Estimates for ideal, clean interfaces

PtCoO2(0001) [R-3m] on Ag2F(10-10) [P-3m1]; estimated r2SCAN+rVV10; work of separation 2.87 J m⁻²
NaI(110) [Fm-3m] on RuSi(110) [P2_13]; estimated r2SCAN+rVV10; work of separation 0.75 J m⁻²